Crystal; Symmetry; Theory; C66 [GPa]
BaNiAl2Ge; I4mm, tetragonal; ML-r²SCAN; 44.0